Q: What does ML-r2SCAN+U give for N$_{2}$NiSbO$_{6}$ [P2$_{1}$/m]?
A: The atomic volume is 12.1 Å³ per atom.

Task: estimate the ML-r2SCAN+rVV10 shifted to the HSE06 gap result for sodium molybdenum chloride (Na$_{2}$MoCl$_{6}$) [R$\bar{3}$].
Answer: n(589 nm) 2.04

Q: What does ML-r²SCAN give for MgNi$_{8}$Sn$_{2}$ intermetallic [P4/mmm]?
A: The energy of the lowest plasmon mode is 14.5 eV.

Task: estimate the ML-r2SCAN+U result for calcium vanadium oxide (CaV$_{3}$O$_{5}$) [P2$_{1}$/m].
Answer: d ln μ/d ln V of the magnetic moment μ 0.26

Q: What does ML-r²SCAN give for Sr$_{4}$La$_{2}$Mg$_{3}$In$_{9}$Fe$_{12}$ [I4/mmm]?
A: The interband part of Im ε(ω) at a photon energy of 0.5 eV is 54.

Task: estimate the ML-r²SCAN result for RuAu2Cu5 [I4/mmm].
Answer: d ln μ/d ln V of the magnetic moment μ 3.11

Q: What does ML-r²SCAN give for Bi$_{6}$ZnO$_{8}$(SeO$_{4}$)$_{2}$ [C2]?
A: The predicted direct gap E$_{g}$^dir is 3.07 eV.

Task: estimate the ML-r²SCAN result for Ba$_{4}$PdIn intermetallic [C2/c].
Answer: Poisson ratio 0.299